Throughout this document, values are a machine-learned model's estimates of what the named functional would produce, not calculations or measurements. Some random noise has been added.

The ML-HSE06 prediction for the binding energy (positive if bound) for neutral defects of a substitutional F atom complexed with an interstitial Nb atom in diamond cubic Si (Fd-3m, cubic) is 2.9 eV.
Turning to O at an interstitial site trapped by a single C2V defect in α-Ge, the ML-HSE06 capture energy (drop in energy on adding one neutral interstitial to the neutral cluster) amounts to 1.8 eV.
For a Sc interstitial neighboring Ba on the Si site (Sc(i)–Ba(Si)) in zincblende Si0.5Ge0.5 (an ordered alloy), the complex binding energy (energy cost of separating the pair) for neutral pair from neutral constituents at the ML-HSE06 level of theory is 2.7 eV.
Our ML-HSE06 estimate of the vacancy-dopant cluster binding energy (amount by which the neutral cluster lies below all its isolated neutral parts) for the SeAs2V cluster in Si is about 6.39 eV.
Q: What is the ML-HSE06 interstitial trapping energy (energy before capture minus energy after, neutral charge states throughout) for the complex formed when interstitial Ta joins a vacancy whose nearest neighbours include one Sn in Si? A: about 2.4 eV.
Applied to an interstitial Cr atom bound to the dopant-decorated vacancy S3V in diamond-cubic germanium (Fd-3m) (remark: all defects neutral), ML-HSE06 gives the interstitial-to-cluster binding energy as 2.3 eV.
This section concerns Si-site Nb neighboring the F interstitial (Nb_Si–Fᵢ) in zinc-blende SiGe (atomically ordered alloy), whose binding energy (positive if they attract) (between neutral defects) in ML-HSE06 is 2.1 eV.
The ML-HSE06 prediction for the binding energy (positive if they attract) (between neutral defects) of a vacancy of Ge next to Cu on Ge's site in zinc-blende SiGe (F-43m, an ordered alloy) is 1.3 eV.
The ML-HSE06 functional places the incremental binding energy (separate cluster and interstitial minus the combined complex, all neutral) for an extra Pd atom between lattice sites held at a complex of one vacancy and two Be on adjoining lattice sites in diamond-cubic Ge (Fd-3m) at 2.9 eV.
ML-HSE06 puts the binding energy (positive if they attract) (between neutral defects) for a Hf substitutional adjacent to a Sn substitutional (Hf_Si–Sn_Si) in diamond cubic silicon (Fd-3m) at 0.94 eV.
According to ML-HSE06, the pair binding energy for neutral pair from neutral constituents (> 0 is attractive) for interstitial Zr adjacent to a Cd substitutional in diamond cubic elemental silicon equals 1.9 eV.
The ML-HSE06 data give the interstitial trapping energy for the defect in germanium (Ge) made by adding an extra Co atom between lattice sites to a vacant site bordered by one Ga in substitutional positions (remark: all defects neutral) as 3.29 eV.
